Estimates from a network trained on simulations for materials that may not exist.

MoSi2 on an AlN(10-10) substrate / ML-r2SCAN meta-GGA / interface energy per unit area 2.8 J m-2
Al2Si2O7 [C2/c], at 300 K / ML-r2SCAN meta-GGA / phonon thermal conductivity of the isotopically pure crystal 22 W/(m·K)
ZnBe2S3 [Cc, monoclinic], S on the Zn site / ML-HSE06 hybrid DFT (remark: further charges may be stable) / acceptor level (-/0) above Ev 2.2 eV
Si0.75Ge0.125Sn0.125/Ge on a (001) Si substrate / ML-HSE06 + SOC (remark: this method failed a lab check) / hole barrier from Si0.75Ge0.125Sn0.125 into Ge -0.4 eV
bilayer PdMnIO6 / ML-r2SCAN+rVV10 (remark: this method failed a lab check) / work of separation W_sep 0.53 J m-2
Y4Zr3N8 [P4132, cubic] / ML-r2SCAN meta-GGA / εs 53
GaN/a-Ti0.7Pr0.3O1.85 interface / ML-r2SCAN with hybrid band edges (remark: a learned potential made the glass; this method failed a lab check; 4f levels left out) / conduction-edge offset (Ti0.7Pr0.3O1.85 relative to GaN) 1.0 eV
amorphous Sb38Co16Te46 / ML-r2SCAN+rVV10 (remark: a learned potential made the glass) / density 6.0 g/cm3
amorphous SiO2/HfO2 with a mixed-oxide dipole layer (75% Li, 25% Ga) / ML-r2SCAN meta-GGA (remark: a learned potential made the glass; this method failed a lab check; the HfO2 is largely crystalline) / change in threshold voltage -0.70 V
amorphous Ge14As3S48Se35 / ML-HSE06 hybrid DFT (remark: a learned potential made the glass) / predicted electronic gap not counting tail states 2.7 eV
Hf-Ga-O glass (cation ratio Hf:Ga = 97:3) / ML-r2SCAN with HSE06's shift (remark: a learned potential made the glass; this method failed a lab check) / predicted Tauc band gap 5.4 eV
AgSi3O2N4H3 [P-1] / ML-r2SCAN+rVV10 (remark: without LO-TO splitting) / highest optical phonon frequency at Γ 3467 cm⁻¹
Si6InTl11 (100) [Cm, monoclinic] / ML-RPBE / RPBE ΔE_ads(*H) 0.3 eV
Cr5Te6 [C2/m, monoclinic], Te vacancy diffusion, path: the easiest / ML-r2SCAN+rVV10 on a learned potential's paths / diffusion energy barrier 1.2 eV
KTaO3/Y0.5Bi0.5ScO3 on a (001) SrTiO3 substrate / an ML model of a dielectric-dependent hybrid + SOC (remark: this method failed a lab check) / electron barrier from KTaO3 into Y0.5Bi0.5ScO3 1.5 eV
Pb8S11 [C2] / ML-HSE06 hybrid DFT / predicted energy band gap 1.3 eV
Ca4La6Zr8Ag [P63/m] / ML-r2SCAN meta-GGA / formation energy per atom 0.1 eV per atom
C9H13N3O [P-1], (01-1) surface / ML-r2SCAN meta-GGA / ionization energy 5.2 eV
Ca0.5Pb0.5Zr0.5Ge0.5O3/Sr0.5Ca0.5Zr0.5Hf0.5O3 on a (001) NaTa0.25Nb0.75O3 substrate / an ML model of a dielectric-dependent hybrid + SOC (remark: this method failed a lab check) / hole barrier from Ca0.5Pb0.5Zr0.5Ge0.5O3 into Sr0.5Ca0.5Zr0.5Hf0.5O3 1.5 eV
SrAl2SiO4(OH)4 [I41/a, tetragonal], for T = 300 K / ML-r2SCAN meta-GGA / phonon thermal conductivity of the isotopically pure crystal 4 W/(m·K)
P4/nmm ZrSiSe(001) on P63mc InN(10-10) / ML-r2SCAN+rVV10 with HSE06 band edges (remark: this method failed a lab check) / n-type SBH -0.7 eV
1L-Bi2Se3 in contact with RuAl(110) / ML-r2SCAN+rVV10 with HSE06 band edges (remark: this method failed a lab check) / n-type SBH -0.5 eV
cadmium phosphorus triselenide (Cd2P2Se6) [C2/m, monoclinic] / ML-r2SCAN+rVV10 / hole effective mass mh* 0.8 m_0
CaCo2Ge2O8 [I-42d, tetragonal] / ML-r2SCAN meta-GGA / high-frequency relative permittivity 4.6